Neural-network predictions for possibly hypothetical materials.

InGa₃N₄(010) (Cm) [wurtzite (11-20)]/CdS(101̄0) (P6₃mc) stack
functional: ML-r²SCAN+rVV10
interface dipole: -0.52 eV

Ag₂BaSnS₄(100) (I222)/BaCu₂O₂(001) (I4₁/amd) stack
functional: ML-r²SCAN+rVV10
interface dipole: 1.29 eV

Al(110) (Fm3̄m)/ZnGa₂O₄(100) (Fd3̄m) stack
functional: ML-r²SCAN+rVV10
interface dipole: -0.89 eV

R-3 ZnPdF6(01-12) on P3121 BeF2(10-10)
functional: ML-r²SCAN+rVV10
interface dipole: -0.50 eV

MgBr₂(0001) (P3̄m1)/CuI(101̄0) (P6₃mc) stack
functional: ML-r²SCAN+rVV10
interface dipole: -0.07 eV

P6/mmm YCo5(10-10) on C2/c LaNbO4(22-1)
functional: ML-r²SCAN+rVV10
interface dipole: 0.48 eV

CuRhO₂(101̄1) (R3̄m)/CsCl(100) (Pm3̄m) stack
functional: ML-r²SCAN+rVV10
interface dipole: 1.03 eV

CuSe₂(010) (Pnnm)/GeSe(100) (Pnma) stack
functional: ML-r²SCAN+rVV10
interface dipole: 0.39 eV

RbAlF₄(001) (P4/mbm)/InP(110) (F4̄3m) stack
functional: ML-r²SCAN+rVV10
interface dipole: -0.44 eV

K₂SnCl₆(110) (Fm3̄m)/PbS(100) (Fm3̄m) stack
functional: ML-r²SCAN+rVV10
interface dipole: 0.22 eV

WO₃(001) (P4/nmm)/SrO(100) (Fm3̄m) stack
functional: ML-r²SCAN+rVV10
interface dipole: 2.24 eV

Fm-3m KI(110) on F-43m BeTe(110)
functional: ML-r²SCAN+rVV10
interface dipole: -1.48 eV

CeO₂(110) (Fm3̄m)/MgBr₂(0001) (P3̄m1) stack
functional: ML-r²SCAN+rVV10
interface dipole: 0.06 eV

Ni₃Sn₄(001) (C2/m)/BP(100) (F4̄3m) stack
functional: ML-r²SCAN+rVV10
interface dipole: -0.89 eV

MoP(101̄1) (P6̄m2)/BeAl₂O₄(100) (Pnma) stack
functional: ML-r²SCAN+rVV10
interface dipole: 0.67 eV

Pnma TaVO5(010) on Fm-3m K2SiF6(111)
functional: ML-r²SCAN+rVV10
interface dipole: 0.90 eV